Surrogate-model predictions

| compound | theory | remark | work of separation [J/m²] |
|---|---|---|---|
| hexagonal Co(0001) deposited on cubic YNiBi(100) | surrogate r2SCAN+rVV10 | this method failed a lab check: work of separation | 2.27 |
| cubic RuTe2(111) deposited on rhombohedral Sr3P2O8(0001) | surrogate r2SCAN+rVV10 | - | 0.39 |
| orthorhombic GaO2H(100) deposited on trigonal Te(10-10) | surrogate r2SCAN+rVV10 | - | 0.27 |
| Ta(110)/TiSi2(001) (C49 structure) | surrogate r2SCAN+rVV10 | this method has passed no lab check, and failed one on pairs that react | 4.55 |
| hexagonal Hf(0001) deposited on trigonal TiS2(0001) | surrogate r2SCAN+rVV10 | this method failed a lab check: work of separation | 3.25 |
| tetragonal Mo2B(001) deposited on orthorhombic perovskite SrRuO3(010) | surrogate r2SCAN+rVV10 | - | 5.58 |
| TaN(11-20) [P-6m2] deposited on columbite-type MgNb2O6(100) | surrogate r2SCAN+rVV10 | this method failed a lab check: work of separation | 2.22 |
| cubic Sc2O3(110) deposited on SiO2(100) [P4_12_12] | surrogate r2SCAN+rVV10 | - | 2.64 |